Machine-learning estimates, not calculations

ML-estimated hybrid DFT (HSE06) predicts that a Ca–Sb defect pair (Ca(Sn)–Sb(Sn)) in rutile tin(IV) oxide (P4₂/mnm) (remark: shallow levels aren't counted) has an E(+/0) - E_VBM of 0.49 eV.